| Compound | Symmetry | Case | Functional | Remark | Result |
|---|---|---|---|---|---|
| Al1 La2 Mn1 O8(100) surface | Cmm2, orthorhombic | - | ML-r2SCAN | - | γ_surf 0.8 J/m² |
| ordered BeSn0.5Si0.5P2 | I-4, tetragonal | - | ML-r²SCAN, quasi-harmonic to first order | - | r²SCAN orientation-averaged coefficient of linear thermal expansion at 300 K 5 10⁻⁶/K |
| B1 In1 Sc2 Ta1 | P4/mmm, tetragonal | - | ML-r2SCAN | - | plasma energy 3.2 eV |
| Cl49 Cs10 Hg7 Pu1 Sc7 | I-42m, tetragonal | temperature: 300 | ML-r²SCAN+rVV10 | - | Tr(κ_L)/3 of the isotopically pure material at 300 K (BTE, r2SCAN functional) 0.3 W/m-K |
| O8 Sn1 Sr2 Zr2(100) surface | C2/m, monoclinic | from the bulk band edges | ML-r²SCAN+U | - | ionisation energy 3.9 eV |
| amorphous Pb15Se72Te13 | - | - | ML-r²SCAN+rVV10 | a learned potential made the glass | ΔE_form 0.0 eV per atom |
| Mg3 N8 Ti5 | R-3m, rhombohedral | V(Ti)[0], Ti-rich | ML-r2SCAN | - | energy of formation 5.4 eV |
| As3 Co4 P4 Sr2 | I4, tetragonal | V(P)[0], P-rich | ML-r2SCAN | - | energy of formation 2.1 eV |
| AlGaAs (43.75% Al)/GaAs heterojunction, (001) orientation, at the in-plane lattice constant of AlAs | - | - | ML-HSE06 + spin-orbit coupling | this method failed a lab check | VBM of Al0.4375Ga0.5625As relative to GaAs -0.3 eV |
| Li1 Na1 O4 Zn3 | Cm, monoclinic | - | ML-r2SCAN | - | effective mass of a hole (m*_h) 2.4 m₀ |
| Ca1 O4 Ti1 V1 | P4122, tetragonal | - | ML-r²SCAN+U | - | E_f -3.0 eV per atom |
| TiPd14Zn | P4/mmm | - | ML-r2SCAN | - | predicted electronic band gap 0.0 eV |